Values estimated by a neural network:

With an ML model of a dielectric-dependent hybrid+SOC, we obtain for the β-Al1.25In0.5Ga0.25O3/β-Al0.75In0.5Ga0.75O3 interface on β-Ga2O3(001) (remark: this method failed a lab check) a hole barrier from the first layer into the second of -0.2 eV.
Calculations on amorphous SiO2/HfO2 with a mixed-oxide dipole layer (75% Ho, 25% In) with ML-r²SCAN (remark: a learned potential made the glass; this method failed a lab check; the HfO2 is largely crystalline) yield a threshold shift of -0.28 V.
Calculations on an oxygen-site vacancy in C9H5O5Re (P-1, #2) with ML-r2SCAN with HSE06 band edges (remark: further charges may be stable) yield a transition level above valence band (+1/0) of 1.2 eV.
With ML-r2SCAN with HSE06 band edges, we obtain for Al on Si's site in Al2SiO5 (Pnnm) (in the growth that favours it most) (remark: further charges may be stable) a formation energy with Fermi level in mid gap of 0.0 eV.
With ML-r2SCAN+rVV10, we obtain for the RbSi9TeAuO19(212) surface (Pmmm, #47) a surface energy of 0.9 J/m².
With ML-r2SCAN+rVV10, we obtain for the (02-21) face of CuAu3Te2 (copper gold telluride) (R-3m, #166) (from the bulk band edges) an ionization energy of 5.3 eV.
Calculations on glassy Ga11As33Te39S17 with ML-r2SCAN+D3 (remark: a learned potential made the glass) yield a formation energy of -0.1 eV/atom.
With ML-r2SCAN+rVV10, we obtain for Ir(001) in contact with Ti-terminated Ti2AlC(0001) (211 MAX structure) (remark: this method failed a lab check) a work of separation of 6.6 J/m².
Calculations on the (0001) face of LaInSe2 (lanthanum indium selenide) (P63/mmc, #194) with ML-r2SCAN+rVV10 yield an ionization energy of 4.9 eV.
With ML-HSE06+SOC, we obtain for the Hg0.5Zn0.0625Cd0.4375Se0.4375Te0.5625/AlxGa1−xSb (x = 0.6875) interface on GaSb(001) (remark: this method failed a lab check) an electron barrier from the first layer into the second of 1.3 eV.
Calculations on the (100) surface of InRhO3 (Pnma) (from the bulk band edges) with ML-r²SCAN yield an ionization energy of 5.1 eV.
With ML-r2SCAN+U, we obtain for TbVO3 (terbium vanadium oxide) (Pnma, #62) an electron effective mass of 4 electron masses.
With ML-r²SCAN, we obtain for Se and Y on each other's sites in Y2ZnAs2Se (P63mc, #186) (charge: 0) an energy to exchange two nearby atoms of 6.4 eV.
With ML-HSE06+SOC, we obtain for In0.9375Ga0.0625As/Al0.125Ga0.875As on InP(001) (remark: this method failed a lab check) an electron barrier from the first layer into the second of 0.5 eV.
With ML-r²SCAN, we obtain for Mn2Ge3As3PPd23 (I-4m2, #119) a plasma frequency of 2.9 eV.
Calculations on In3SbTe3 (Cm) with ML-r2SCAN and r2SCAN+rVV10 yield a static dielectric constant of 15.
Calculations on the (100) surface of Pd3AuBi (P21/m) with ML-RPBE yield an adsorption energy of H by RPBE of 0.0 eV.
Calculations on the (0001) surface of RbV4S8 (R3m) with an ML model of the study of adsorption in HSE06 (starting from r2SCAN+rVV10's structures) yield an adsorption energy of CO by HSE06 of -0.2 eV.
With ML-r²SCAN, we obtain for the Lu3BC3(110) surface (Cmcm, #63) a work function of 3.0 eV.
With ML-r2SCAN+U and HSE06, we obtain for VOF (P21/c, #14) an electronic permittivity of 4.0.
With ML-r2SCAN with HSE06's shift, we obtain for glassy Si0.45Ti0.44Al0.11O1.034N0.607 (remark: a learned potential made the glass; this method failed a lab check) an estimated Tauc gap of 3.4 eV.
With ML-r2SCAN with HSE06 band edges, we obtain for the RhSn/GaN(000-1) metal-semiconductor junction (remark: this method failed a lab check) an electron barrier of 1.7 eV.
With ML-r²SCAN, we obtain for a dilute Ag solute in beta-W a heat of solution from its element of 2.4 eV.
With an ML model of a dielectric-dependent hybrid+SOC, we obtain for the LaAlO3/KTaxSb1−xO3 (x = 0.75) interface on SrTiO3(001) (remark: this method failed a lab check) a hole barrier from the first layer into the second of 0.4 eV.